# Values estimated by a neural network for possibly hypothetical materials

Calculations on the B–Rh exchange defect in tetragonal Rh₂ZrB₂C (I4/mmm, #139) (charge: 0) with ML-r2SCAN yield an energy to exchange two nearby atoms of 4.14 eV.
Calculations on glassy Si₁₉.₉La₉.₈Ba₇.₉O₆₂.₄ with ML-r2SCAN (remark: a learned potential made the glass) yield a static dielectric constant of 11.6.
With ML-HSE06, we obtain for orthorhombic Rh₁₅Ir₆Cu₆Fe₃Ca₂ (C222₁, #20) a predicted band gap of 0.00 eV.
Calculations on Dy2CuAg (Fm-3m) with ML-r2SCAN yield a mean linear thermal expansion at 300 K of 14.0 ppm/K.
Calculations on orthorhombic ZrLi₂Se₃ (Cmc2₁, #36) with ML-r2SCAN yield an electronic permittivity by r2SCAN of 6.24.
With ML-r2SCAN with HSE06's shift, we obtain for glassy Hf–Lu–O–N (26.8 at.% Hf, 13.8 at.% Lu, 29.7 at.% O and 29.7 at.% N) (remark: a learned potential made the glass; this method failed a lab check) a predicted Tauc gap of 3.24 eV.
With ML-r2SCAN with HSE06 band edges, we obtain for Mg-site In (InMg) in rhombohedral MgHfO₃ (magnesium hafnate) (R3c, #161) (remark: further charges may be stable) a transition level above valence band (+1/0) of 5.35 eV.
Calculations on glassy Si–B–Ba–O–N (23.3 at.% Si, 10.5 at.% B, 10.1 at.% Ba, 23.6 at.% O and 32.6 at.% N) with ML-r2SCAN (remark: a learned potential made the glass) yield a static dielectric constant of 9.1.
Calculations on the crystalline Ni₃Nb–HfO₂ interface with ML-r2SCAN (remark: a learned potential made the glass; this method failed a lab check) yield an effective work function of 4.17 eV.
Calculations on the (110) surface of HfZr2Bi (P42/n) with ML-r2SCAN yield a surface energy of 1.16 J/m².
With ML-r2SCAN, we obtain for a V₃Si/ZnO(101̄0) stack an interface energy of 0.60 J/m².
With ML-r2SCAN+rVV10, we obtain for single-layer ZrNCl in contact with IrO₂(110) a unrelaxed work of separation of 0.33 J/m².
Calculations on orthorhombic Sr₄Sb₂O₉ (Immm, #71) with ML-HSE06 yield a predicted band gap of 3.93 eV.
Calculations on BaGa2GeTe5 (P-1) with ML-HSE06 yield a predicted band gap of 1.34 eV.
With an ML model of a dielectric-dependent hybrid with spin–orbit coupling, we obtain for LaAlO3/BiAl0.25Sc0.75O3 on CaTiO3(001) (remark: this method failed a lab check) an electron barrier from the first layer into the second of -1.11 eV.
Calculations on MoP(101̄1) [P6̄m2]/CoSi₂(110) [Fm3̄m] with ML-r2SCAN+rVV10 (remark: this method failed a lab check) yield a work of separation of 3.54 J/m².